* In0.75Al0.1875Ga0.0625As0.75Sb0.25/In0.875Al0.0625Ga0.0625As on GaSb(001): ML-HSE06 + spin-orbit coupling (remark: this method failed a lab check) valence band offset ΔEv (positive if lower in In₀.₈₇₅Al₀.₀₆₂₅Ga₀.₀₆₂₅As) 0.1 eV
* hexagonal Au₂Ga₂Sn (#194): ML-DFT-r2SCAN G 23 GPa
* orthorhombic BiCuS₂ (#62), Cl substitutional on S: ML-DFT-HSE06 (remark: further charges may be stable) (+1/0) defect level above the top of the valence band 1.3 eV
* Al(001) on Pd2Si(11−21) (Fe2P structure): ML-r2SCAN+rVV10 (remark: this method failed a lab check) ideal work of separation 2.7 J/m^2